Machine-learning estimates, not calculations

crystal, space group, system, functional, remark, (+/0) level relative to the valence band maximum [eV]
beta-Si3N4, No. 176, substitutional Br on the N site adjacent to substitutional Zr on the Si site, ML-estimated HSE06, shallow levels aren't counted, 3.18